Output of a DFT surrogate.

| Crystal | Symmetry | System | Method | Remark | Result |
|---|---|---|---|---|---|
| Th7Te12 | #174 | - | ML-r²SCAN+rVV10 | - | estimated band-gap energy 0.0 eV |
| crystalline Sr on amorphous SiO2 | - | - | ML-r2SCAN | a learned potential made the glass; this method failed a lab check | metal gate effective work function 2.8 eV |
| ThMo6Te8 | #148 | - | ML-r2SCAN | - | ΔHf -0.5 eV atom⁻¹ |
| SiC (carborundum) | #216 | Dy in an interstitial position (Dy_i) | ML-HSE06 | further charges may be stable; 4f levels left out | charge-state transition level (0/+1) referenced to the VBM 2.2 eV |
| Al6Cr2Ru5Pt3 | #123 | - | ML-r2SCAN | - | estimated band-gap energy 0.0 eV |
| ScMoGaZn3 | C2 | (130) surface | ML-r2SCAN | - | surface energy 1.6 J m⁻² |
| a-(Sn0.66Hf0.34)O2 | - | - | ML-r2SCAN | a learned potential made the glass | DC dielectric constant 16 |
| Al0.375Ga0.625Sb–GaSb heterointerface, strained to AlP0.0625Sb0.9375 (001) | - | - | ML-HSE06 with spin–orbit coupling | this method failed a lab check | Ev(Al0.375Ga0.625Sb) - Ev(GaSb) -0.2 eV |
| PdPt2RhS4I2F2 | #6 | - | ML-rev-vdW-DF2 | - | ΔHf -0.6 eV atom⁻¹ |
| Gd3PaB6O16 | #2 | - | ML-r2SCAN | - | static dielectric constant ε0 13 |
| amorphous Al0.7Zr0.3O1.2N0.3–1L MoS2 interface | - | - | ML-r²SCAN with hybrid band edges | a learned potential made the glass; this method failed a lab check | ΔEc (Al0.7Zr0.3O1.2N0.3 minus MoS2) 1.9 eV |
| Ca2HgZnS4 | #121 | - | ML-r2SCAN | - | electronic dielectric constant 5.0 |
| Ac(OH)Se | #11 | - | ML-HSE06 | - | estimated band-gap energy 3.5 eV |
| Li6BeO4 | P42/nmc | - | ML-r2SCAN | - | electronic dielectric constant 2.7 |
| C10H19NO | #4 | - | ML-r2SCAN | - | optical dielectric constant calculated with r2SCAN 2.4 |
| CdNiPd3Rh | #4 | - | ML-r2SCAN | - | ρ(300 K) 17 μΩ·cm |